Estimates, from a fitted model

Each compound, then its ML-estimated elastic constant C11 [GPa]
In₅FeSm, 118
Au₀.₉₇Pt₀.₀₃, 204
Cd₂Ge, 90
SrKF3 (space group Pm-3m), 91
CRu, 536
RbP8, 53
BaBrCl, 55
O0.04Al0.76Co6.32W0.88, 283